Surrogate-model predictions for real and hypothetical materials (not calculations):

We ran ML-r2SCAN+U on CoInF6 (C2) and found that its energy of formation is -2.5 eV/atom.

When Hf₃Ge₈MoC₈ (P2/m, no. 10) is calculated with ML-r²SCAN, the energy of formation is -0.1 eV/atom.

When Er₃P₄ (Cmmm, no. 65) is calculated with ML-r²SCAN, the energy of formation is -1.4 eV/atom.

When BiGaHfS₅ (P3, no. 143) is calculated with ML-r2SCAN+rVV10, the energy of formation is -1.0 eV/atom.